Y$_2$MgSc$_4$Se$_5$S$_5$ [P$\bar{1}$, No. 2] was studied in ML-r²SCAN, where its splitting of the top two valence bands equals 0.058 eV.
HfSn on diamond(110) was studied in ML-r2SCAN with HSE06 band edges (remark: this method failed a lab check), where its Schottky barrier Φ$_p$ equals 1.15 eV.
Within ML-r²SCAN, Ca2Ni2Sb2N [C2/m] is found to have an atomization energy per atom of 4.00 eV per atom.
Ni$_6$PdO$_8$ [Fm$\bar{3}$m, No. 225] was studied in ML-HSE, where its Δn equals 0.006.
Within ML-r²SCAN, LuGeO$_3$ [P$\bar{3}$1m, No. 162] (at 300 K) is found to have a percentage contribution of tunneling to thermal conductivity of 1.8.
Within ML-r²SCAN, Sc$_3$Al$_4$Co$_9$Rh$_4$ [I4/mmm, No. 139] is found to have a smallest intraband plasma frequency of 2.22 eV.
BeInNiMoO$_6$ [I$\bar{4}$, No. 82] was studied in ML-r2SCAN+U, where its volume equals 10.5 A^3/atom.
Within ML-r2SCAN+rVV10, C2/m In2Si2O7(110) on P21/c Ba3P14(10-1) is found to have a minimum atom–atom distance between film and substrate of 2.35 Å.
Tb$_2$Sc$_4$Mn$_2$CdTe$_{12}$ [P$\bar{4}$m2, No. 115] was studied in ML-r²SCAN, where its minimum phonon thermal conductivity equals 0.415 W/mK.
La3Rh2Ga3 [C2/m] was studied in ML-r²SCAN, where its Fermi-surface rms average of v$_F$ equals 4.02 ×10⁵ m/s.
Within ML-r2SCAN+rVV10 shifted to the HSE06 gap, KAg$_3$Br$_4$ [I$\bar{4}$2m, No. 121] is found to have an E$_{onset}$ (direct absorption, α = 10/μm) of 4.14 eV.
LuTa12Fe2Se18S4O2 [P63/mmc] was studied in ML-r2SCAN+rVV10, where its energy of the lowest non-ferromagnetic order relative to the ferromagnetic state equals -7 meV per magnetic atom.